rhombohedral NbS₂Sc₄ in No. 166 by ML-r²SCAN => estimated VBM–CBM gap 0.0 eV